ML estimates (not first-principles results)

| crystal | symmetry | case | method | remark | result |
|---|---|---|---|---|---|
| tetragonal Ag4 Ga8 La1 | I4/mmm, #139 | - | ML-DFT (r2SCAN) | - | predicted band gap 0.00 eV |
| amorphous Sb48Si20S32 | - | - | ML-r²SCAN+rVV10 | a learned potential made the glass | density 4.13 g/cm³ |
| monoclinic Dy1 I3 O9 | P2_1/c, #14 | N on the O site (N_O) | ML-hybrid DFT (HSE06) | further charges may be stable; 4f levels left out | transition level above valence band (0/-1) 2.11 eV |
| MgS0.1875Se0.8125/In0.6875Ga0.3125As0.5P0.5 on InP(001) | - | - | ML-HSE06 + SOC | this method failed a lab check | electron barrier from the first layer into the second -0.94 eV |
| rhombohedral V3 W5 Zr4 (11-20) | R-3m, #166 | - | ML-DFT (r2SCAN) | - | surface energy 2.78 J/m² |
| monoclinic Ca4 Li4 S5 Se2 Sn1 | P2_1/c, #14 | - | ML-DFT (r2SCAN) | - | electron effective mass 0.56 electron masses |
| amorphous Ge60Y31Ti9 oxide | - | - | ML-DFT (r2SCAN) | a learned potential made the glass | formation energy -2.68 eV/atom |
| hexagonal Cr1 Ge3 La1 (10-13) | P6_3/mmc, #194 | - | ML-RPBE | - | adsorption energy of H by RPBE -0.12 eV |
| trigonal Al2 Mg1 P4 Sn1 | P31m, #157 | - | ML-r²SCANh | - | electronic permittivity 7.61 |
| tetragonal Am1 Cs1 Se20 Si15 (100) | I-4m2, #119 | - | ML-DFT (r2SCAN) | - | ionization energy 4.64 eV |
| Cs2Ni(NO3)4 | C2 | - | ML-hybrid DFT (HSE06) | - | predicted band gap 4.89 eV |
| Pt(111)/single-layer GaS junction | - | - | ML-r²SCAN+rVV10 with HSE06 band edges | this method failed a lab check | electron barrier 1.12 eV |
| non-crystalline As0.03Te0.29Se0.68 | - | - | ML-r²SCAN+rVV10 | a learned potential made the glass | Young's modulus 14.6 GPa |
| monoclinic Mg1 N5 Ti2 V2 | C2/m, #12 | - | ML-DFT (r2SCAN) | - | shear modulus 184 GPa |
| hexagonal Os2 Th1 | P6/mmm, #191 | - | ML-r²SCAN+rVV10 | - | predicted band gap 0.00 eV |
| tetragonal Be1 Hg2 Te4 Zn1 (211) | I-42m, #121 | - | ML-r²SCAN+rVV10 | - | surface energy 0.39 J/m² |
| tetragonal Mn1 S6 Sn2 | P4_2/mnm, #136 | 300 K | ML-r²SCAN+U | - | isotopically pure lattice thermal conductivity 8.3 W/(m K) |
| non-crystalline Ti0.64Si0.36O2 | - | - | an ML model of a learned potential | - | density 3.32 g/cm³ |
| Rb2HgO2(001) [I4/mmm]/BaCu2Se2(101) [Pnma] interface | - | - | ML-r²SCAN+rVV10 with HSE06 band edges | - | valence offset (film less substrate) -1.84 eV |
| orthorhombic Ce1 Li4 O4 (112) | Cmcm, #63 | from the bulk band edges | ML-DFT (r2SCAN) | - | ionization energy 5.01 eV |
| MAX-phase Sc2GaC (0001) | - | - | ML-RPBE | - | adsorption energy of C by RPBE 1.84 eV |
| Ge/Al0.4375Ga0.5625As on Si0.25Ge0.75(001) | - | - | ML-HSE06 + SOC | this method failed a lab check | electron barrier from the first layer into the second 0.22 eV |
| LaCoIn5 | P4/mmm | - | ML-DFT (r2SCAN) | - | phonon-limited resistivity at 300 K 15.8 μΩ cm |
| orthorhombic O5 Si2 Sr1 | Pnma, #62 | O interstitial (O_i) | ML-r²SCAN with HSE06 band edges | further charges may be stable | transition level above valence band (+1/0) 1.25 eV |
| orthorhombic Pb1 Se1 (100) | Pnma, #62 | - | ML-DFT (r2SCAN) | - | ionization energy 4.60 eV |
| orthorhombic Ba1 O3 Sn2 | Pnma, #62 | - | ML-r²SCAN+rVV10 | - | shear modulus 19.2 GPa |
| interface between Au(001) and NaF(001) | - | - | ML-r²SCAN+rVV10 | this method failed a lab check | work of separation 0.41 J/m² |
| Mg6Ta3In8W2N21 | I4/mmm | - | ML-DFT (r2SCAN) | - | predicted band gap 0.44 eV |
| tetragonal Ag1 C2 O4 | I-42d, #122 | - | ML-r²SCAN and HSE06 | - | electronic permittivity 3.01 |
| SmScO3 | Pnma | Sm migration by the vacancy mechanism, charge: 3, path: the easiest | ML-HSE06 on a learned potential's paths | - | migration barrier 3.52 eV |
| monoclinic F12 Li1 Na1 Tl2 Zr2 | C2/m, #12 | - | ML-DFT (r2SCAN) | - | hole mass 3.8 m_e |
| tetragonal ordered Hg0.5Zn0.5S | P-4m2, #115 | - | ML-r²SCAN and r²SCAN+rVV10 | - | static dielectric constant 14.3 |